monoclinic Ca₂Pd₄SiP₃ (P2/c) by ML-DFT (r2SCAN) → reflectance (650 nm) 60.3 %